Values estimated by a neural network for materials that may not exist.

With ML-r²SCAN+rVV10, we obtain for Rb$_{3}$SbBr$_{6}$ [No. 14] a density of states effective mass for electrons of 2.3 m₀.
With ML-r²SCAN+U, we obtain for VTh$_{11}$O$_{24}$ [No. 1] a density of states effective mass for electrons of 14 m₀.
With ML-r²SCAN, we obtain for V$_{3}$Ac$_{3}$Ca$_{4}$Sr$_{2}$N$_{12}$ [No. 186] a density of states effective mass for electrons of 2.2 m₀.
Calculations on Sc4H5CdN2O4P [P-3] with ML-r²SCAN+rVV10 yield a density of states effective mass for electrons of 2.4 m₀.